compound, symmetry, case, method, remark, result
CaSnO3(010) (Pnma)/MgTe(10-10) (P6_3mc) heterojunction, -, -, ML-r2SCAN+rVV10 with HSE06 band edges, -, barrier height for holes going from CaSnO3 to MgTe -2.58 eV
Zn2Sn2SbP3, C2, (22-1) surface, ML-DFT-r2SCAN, -, γ_surf 0.73 J/m^2
Au1 Ir1 Sn4, #123, "neutral Va_{Au} center, Au-rich", ML-DFT-r2SCAN, -, E_f 0.81 eV
Au1 Te3 Ti2, #164, -, ML-DFT-PBEsol, -, B0 77 GPa
MgB36N36, P-3m1, Mg vacancy, ML-DFT-HSE06, further charges may be stable, (0/-) acceptor level above the valence band 0.65 eV
Gd3 La1 N4, #13, "(121) slab, from the bulk band edges", ML-DFT-r2SCAN, -, E_vac − E_VBM 3.05 eV
Na2 O4 Sn1 Sr1, #121, -, ML-r2SCAN+rVV10, -, estimated energy band gap 3.15 eV
Ga2 O7 Pt2, #10, 300 K, ML-DFT-r2SCAN, -, phonon thermal conductivity of the isotopically pure crystal 13.8 W/(m K)
α-Ga2O3(11-20)–TaC interface, -, -, ML-DFT-r2SCAN, -, specific interface energy γi -1.07 J/m^2
Co1 Cs1 In1 S3, #11, -, ML-DFT-HSE06, -, estimated energy band gap 2.71 eV
Ni5B2, P63/m, "B and Ni on each other's sites, charge: 0", ML-DFT-r2SCAN, -, energy cost of swapping two nearby atoms 2.79 eV
monolayer antimonene/Au(100) interface, -, -, ML-r2SCAN+rVV10, -, unrelaxed W_sep 1.07 J/m^2
double-layer BaSb2F12, -, -, ML-r2SCAN+rVV10, this method failed a lab check, reversible work of separation per unit interface area 0.284 J/m^2
Au5 Ga3 Mn6 Sc1, #225, "neutral Va_{Mn} center, Mn-rich", ML-DFT-r2SCAN, -, E_f 0.72 eV
Al5 Fe1 Rh8 Zr4, #140, (110) slab, ML-DFT-r2SCAN, -, γ_surf 2.12 J/m^2
Li(100) (Im-3m)/RhTe(10-10) (P6_3/mmc), -, -, ML-r2SCAN+rVV10, this method failed a lab check, work of separation (WoS) 1.89 J/m^2
C5 Ta4 W1, #139, -, ML-DFT-r2SCAN, -, estimated energy band gap 0.00 eV
BeO(11−20)/Ti(0001) interface, -, -, ML-r2SCAN+rVV10 with HSE06 band edges, -, electron Schottky barrier 4.50 eV
amorphous Sb51Mn49 oxide, -, -, ML-r2SCAN+rVV10, a learned potential made the glass, E_form -1.65 eV per atom
Au1 Cu1 In1 S3, #156, -, ML-DFT-r2SCAN, -, ωp 2.28 eV
largely disordered Ti3Al on amorphous Al2O3, -, -, ML-DFT-r2SCAN, a learned potential made the glass, rigid work of separation 3.68 J/m^2
monolayer MoSi2N4 on Td-MoTe2, -, -, ML-r2SCAN+rVV10, -, unrelaxed W_sep 0.27 J/m^2
Mg3 Pt4 Si4, #71, -, ML-DFT-r2SCAN, -, estimated energy band gap 0.00 eV
Mn5Co6Si, Immm, (001) surface, ML-r2SCAN+rVV10, -, γ_surf 2.73 J/m^2